Machine-learning estimates, not calculations

Si2N2O in Cmc21, F on N's site next to Te on N's site
functional: surrogate HSE06
association energy for F$_{N}^{×}$ + Te$_{N}$′ → (F$_{N}$–Te$_{N}$)′ (energy released on pairing): 2.05 eV

2H-WSe$_{2}$ in P6$_{3}$/mmc, vanadium at an interstitial site paired with selenium on the tungsten site
functional: ML-estimated HSE06
association energy for Se$_{W}^{×}$ + vanadium$_{i}^{••}$ → (Se$_{W}$–vanadium$_{i}$)$^{••}$ (energy released on pairing): 0.39 eV

wurtzite GaN, vanadium at an interstitial site paired with an aluminum atom occupying a gallium lattice site
functional: surrogate HSE06
association energy for Al$_{Ga}^{×}$ + vanadium$_{i}^{••}$ → (Al$_{Ga}$–vanadium$_{i}$)$^{••}$ (energy released on pairing): 0.02 eV

monoclinic ZrO2 in P21/c, W on Zr's site next to interstitial H
functional: ML-HSE06
association energy for Fermi level at the host's own trapped hole's level (energy released on pairing): -0.12 eV